Estimates, from a fitted model

# ML-estimated fundamental band gap [eV]; ML-estimated Young's modulus E [gigapascals]; ML-estimated volume per atom V₀ [Å³/atom]
Rb2MnSb2S6: 1.7 29 28
Yb2MnGe2Se6O: 1.4 59 23
Sr3AsN: 1.2 90 26
CsIBr2: 2.5 13 39
tungsten molybdenum sulfide W0.25Mo0.75S2: 2.0 100 17.7
Ca3BiSb: 0.73 54 32
Pb2W0.98Te0.02O5: 3.9 40 17.2
Lu3Sc3In4Bi6O24: 2.8 150 13.7
cesium europium telluride CsEuTe2: 1.2 29 41
ZnAl4CoO8: 4.2 270 9.5
Tl6TeI4: 1.8 21 38
Be4Ga4GeSe12: 2.5 74 22
KTa3(BiO3)4: 3.3 140 14.3
K0.96Cs0.04Br: 7.2 19 37
CsGeNb3O9: 3.4 130 15.1
barium aluminum sulfide Ba5Al2S8: 3.7 58 27
Al0.608C0.032In0.13Ga0.23N: 4.1 250 11.3
potassium calcium tantalum oxide KCa2Ta3O10: 3.9 160 13.8
Ge7S16Cu4: 1.7 52 21
potassium sodium tin oxide K0.5Na1.5SnO3: 4.0 110 13.4
gadolinium scandium chromium oxide Gd2ScCrO6: 3.4 230 12.0
Ag6PSe5Br: 1.5 30 23
CuInSe1.7Ir0.3: 1.1 67 23
Gd0.76Bi1.24S3: 1.1 66 24